an ML model of a dielectric-dependent hybrid + SOC gives β-Al0.75In0.25GaO3/β-Al1.25Ga0.75O3 on β-Ga2O3(−201) (remark: this method failed a lab check) a hole barrier from the first layer into the second of 0.3 eV.
ML-DFT-r2SCAN predicts that ThMg4Al2 (P42/mnm) has a shear modulus of 31 GPa.
ML-DFT-r2SCAN predicts that NaO3PdSm (C2/m) (300 K) has an isotopically pure lattice thermal conductivity of 4 W/(m K).
ML-r2SCAN+rVV10 predicts that Se-S-Ge-Te glass (24 at.% S, 20 at.% Ge and 9 at.% Te, balance Se) (remark: a learned potential made the glass) has a Young's modulus of 13 GPa.
ML-r2SCAN+rVV10 predicts that a (10-1)-oriented surface of Ge4KNa3Sb4 (P21/c) (from the bulk band edges) has an ionization energy of 3.7 eV.
ML-DFT-r2SCAN gives Hf17.4Al13.9Si7.3O43.6N17.8 glass (remark: a learned potential made the glass) a static dielectric constant of 14.
ML-DFT-r2SCAN predicts that Mo2As3P (Cm) has a bulk modulus of 153 GPa.
ML-DFT-r2SCAN predicts that DyNaS2 (R-3m) (300 K) has an isotopically pure lattice thermal conductivity of 4 W/(m K).